Output of a DFT surrogate for possibly hypothetical materials

ML-DFT-r2SCAN predicts that a neutral N vacancy in TaN (tantalum nitride) in #189 (N-rich) has a defect formation energy of 3.88 eV.